Compound  Symmetry  Functional  Result
NdNiCl  P-3m1  ML-r²SCAN+rVV10  hole effective mass m_h* 1.79 mₑ
Sr3NCl3  C2/m  ML-r²SCAN+rVV10  hole effective mass m_h* 11.5 mₑ
CsCrMo2O8  P-3m1  ML-r²SCAN+U  hole effective mass m_h* 5.2 mₑ
CaMnTi(PO4)3  P2/c  ML-r²SCAN+U  hole effective mass m_h* 3.6 mₑ
VCd2Ti3O8  C2/m  ML-r²SCAN+U  hole effective mass m_h* 4.7 mₑ
Zn2CrTeO6  P1  ML-r²SCAN+U  hole effective mass m_h* 5.8 mₑ
C10H10BaO8S2  C2/c  ML-r²SCAN+rVV10  hole effective mass m_h* 6.5 mₑ
NdTl9Te2S4  I4/m  ML-r²SCAN+rVV10  hole effective mass m_h* 0.37 mₑ
Ba2Cr2Te2O11  P21/m  ML-r2SCAN  hole effective mass m_h* 14.9 mₑ
HfGePt2O8  C2/c  an ML model of a calculation of effective masses (r²SCAN on HSE06's structure, without spin-orbit coupling)  average hole effective mass 2.71 mₑ
Y2MgVO6  R-3  ML-r²SCAN+U  hole effective mass m_h* 10.1 mₑ
FeAlO2(OH)2  P4122  ML-r²SCAN+rVV10  hole effective mass m_h* 4.6 mₑ
F9H14O3  P-1  ML-r²SCAN+rVV10  hole effective mass m_h* 26.2 mₑ
Y2CICl  P213  ML-r²SCAN+rVV10  hole effective mass m_h* 4.7 mₑ
NaInUBr6  P-31c  ML-r²SCAN+U  hole effective mass m_h* 1.45 mₑ
C4H4CoN2O10As4  P21/m  ML-r²SCAN+rVV10  hole effective mass m_h* 15.0 mₑ
SrMn3(CO3)4  R32  ML-r²SCAN+U  hole effective mass m_h* 6.9 mₑ
FrRb6Au3I10  Cmmm  ML-r²SCAN+rVV10  hole effective mass m_h* 3.15 mₑ
Ba2SnH4  Pnma  ML-r2SCAN  hole effective mass m_h* 0.87 mₑ
TiSn2Ir3O12  Cmmm  ML-r²SCAN+rVV10, averaged at 300 K  average hole effective mass 1.83 mₑ
Tl2Sn2Ge2O7  P-3m1  ML-r2SCAN  hole effective mass m_h* 2.12 mₑ
SrCr2O4  Cmcm  ML-r²SCAN+U  hole effective mass m_h* 6.6 mₑ
Lu3CdAlS7  P63  ML-r2SCAN  hole effective mass m_h* 1.31 mₑ
Fr2AgScCl6  Pm  ML-r²SCAN+rVV10  hole effective mass m_h* 2.02 mₑ